Surrogate-model predictions

When I-42m V3S(110) on I-43d Sc4C3(110) is calculated with surrogate r²SCAN+rVV10 (remark: this method failed a lab check: work of separation), the work of separation is 2.35 J/m².